Crystal	Symmetry	Case	Method	Remark	Ionization potential (IP) [eV]
Zn₂HgTe₃	Cc, No. 9	(0 1 0) surface plane, from the bulk band edges	ML-r2SCAN+rVV10	-	5.2
Pb₂ZnO₃	Immm, No. 71	(0 1 0) surface plane, from the bulk band edges	ML-r2SCAN+U	-	4.6
PtGeSe	Pca2₁, No. 29	(0 1 0) surface plane, from the bulk band edges	ML-HSE06	-	6.0
Cu2Si2O5	P1	(1-10) surface, from the bulk band edges	ML-r2SCAN+U	-	5.9
K3HS8	R-3m	(01-12) surface, from the bulk band edges	ML-r2SCAN+rVV10	-	4.7
ZnCaSrF₆	P3̄1c, No. 163	(112̄4) surface plane, from the bulk band edges	ML-r²SCAN	-	8.2
BaH₄V₂O₄	C2/c, No. 15	(1 0 1̄) surface plane, from the bulk band edges	ML-HSE06	-	5.3
LaN	F4̄3m, No. 216	(1 1 0) surface plane, from the bulk band edges	ML-HSE06	-	3.0
Gd3BiTi4O14	P21	(111) surface, from the bulk band edges	ML-r2SCAN+U	-	6.7
NiZn2(AsO4)2	P-421c	(101) surface, from the bulk band edges	ML-r²SCAN	-	7.4
GaZn₂AsN₄	Pmn2₁, No. 31	(1 1 0) surface plane, from the bulk band edges	ML-r²SCAN	-	5.6
ordered K₀.₅Na₀.₅InS₂	P1, No. 1	(1 0 0) surface plane, from the bulk band edges	ML-HSE06	-	6.6
V₈Hf₃RaO₂₄	P1̄, No. 2	(1 0 0) surface plane, from the bulk band edges	ML-HSE06	-	6.8
Nb₂RuO₆	P2₁2₁2₁, No. 19	(0 1 2) surface plane, from the bulk band edges	ML-HSE06	-	6.2
triclinic Mg₂B₂O₅	-	(0 1 1̄) surface plane, from the bulk band edges	ML-HSE06	-	7.7
LiB₂O₄	C2/c, No. 15	(1 0 0) surface plane, from the bulk band edges	ML-HSE06	-	8.1
antifluorite K₂Te	-	(1 1 1) surface plane, from the bulk band edges	ML-HSE06	-	4.0
Mo₂YKO₈	P2/c, No. 13	(1 0 0) surface plane, from the bulk band edges	ML-HSE06	-	6.4
ordered BaGe₀.₅Si₀.₅N₂	Cmc2₁, No. 36	(0 1 0) surface plane, from the bulk band edges	ML-HSE06	-	2.2
EuSrBr₄	P2/m, No. 10	(1 0 0) surface plane, from the bulk band edges	ML-HSE06	-	5.5
InAl3P4	P-43m	(100) surface, from the bulk band edges	ML-HSE06	-	5.8
MnNi₅Li₂O₈	R3̄, No. 148	(1̄ 1 1) surface plane, from the bulk band edges	ML-r2SCAN+U	-	5.4
PdCoMgO₄	Imma, No. 74	(0 1 0) surface plane, from the bulk band edges	ML-r²SCAN	-	5.2
LuRbGe₂S₆	P1̄, No. 2	(1 0 1) surface plane, from the bulk band edges	ML-r²SCAN	-	5.8
CaCrFeAs₂O₁₀	P1̄, No. 2	(0 0 1) surface plane, from the bulk band edges	ML-r2SCAN+U	-	6.6
TbY₂N₃	Immm, No. 71	(1 0 1) surface plane, from the bulk band edges	ML-HSE06	4f levels left out	3.2
CuLaO₂	P6₃/mmc, No. 194	(101̄1) surface plane, from the bulk band edges	ML-HSE06	-	4.1
MnZnF₆	R3̄, No. 148	(0001) surface plane, from the bulk band edges	ML-r2SCAN+U	-	10.8
SnMgF₄	P1̄, No. 2	(1 1 1) surface plane, from the bulk band edges	ML-HSE06	-	6.6
MgB₂MoO₆	C2/c, No. 15	(1 1 0) surface plane, from the bulk band edges	ML-HSE06	-	6.7
RbFrS	P6̄2m, No. 189	(112̄0) surface plane, from the bulk band edges	ML-HSE06	-	3.0
CdGeP₂	Pna2₁, No. 33	(1 0 0) surface plane, from the bulk band edges	ML-r²SCAN	-	5.4